Surrogate-model predictions

With estimated r²SCAN+rVV10, we obtain for Cu$_{3}$Au(110) deposited on Al(110) a separation work of 2.7 J/m2.
With estimated r²SCAN+rVV10, we obtain for LaPd$_{3}$(111) deposited on YB$_{6}$(111) a separation work of 3.03 J/m2.
Calculations on HoTe(100) deposited on SiC(110) (F-43m) with estimated r²SCAN+rVV10 (remark: this method failed a lab check: work of separation) yield a separation work of 1.66 J/m2.
With estimated r²SCAN+rVV10, we obtain for Y$_{2}$BiO$_{2}$(101) deposited on MgTe$_{2}$(110) (remark: this method failed a lab check: work of separation) a separation work of 1.66 J/m2.
Calculations on InGa$_{3}$N$_{4}$(010) [wurtzite (11-20)] deposited on CoAsS(100) with estimated r²SCAN+rVV10 yield a separation work of 1.55 J/m2.
With estimated r²SCAN+rVV10, we obtain for LiF(100) deposited on FeP$_{2}$(101) a separation work of 0.39 J/m2.
With estimated r²SCAN+rVV10, we obtain for RuAl(111) deposited on RbAlF$_{4}$(001) (remark: this method failed a lab check: work of separation) a separation work of 0.28 J/m2.
With estimated r²SCAN+rVV10, we obtain for Na(110)/Zr-terminated SrZrO$_{3}$(101) (orthorhombic perovskite type) (remark: this method failed a lab check: a work of adhesion's change between two substrates) an ideal work of separation (W$_{sep}$) of 0.72 J/m2.
With estimated r²SCAN+rVV10, we obtain for a film of rhombohedral Y6WO12(10-11) on tetragonal Cu2ZnGeS4(110) a separation work of 1.18 J/m2.
Calculations on Fm-3m GeTe(110) on Pm-3m ScF3(100) with estimated r²SCAN+rVV10 yield a separation work of 0.34 J/m2.
Calculations on Ti$_{2}$C(110) deposited on Pb(111) with estimated r²SCAN+rVV10 yield a separation work of 2.72 J/m2.
Calculations on Ti(10-10) deposited on CaMg$_{2}$Sb$_{2}$(10-11) with estimated r²SCAN+rVV10 (remark: this method failed a lab check: work of separation) yield a separation work of 1.72 J/m2.